Properties predicted by machine learning for materials that may not exist (not simulated directly):

CaGe3S4 (space group Cmcm, #63) was studied in ML-r2SCAN+SOC, where its band gap Eg including spin-orbit coupling (r2SCAN) equals 0.57 eV.
Within ML-DFT (r2SCAN), Si4AgSe2S (space group P2/m, #10) is found to have a lowest plasmon frequency of 18.0 eV.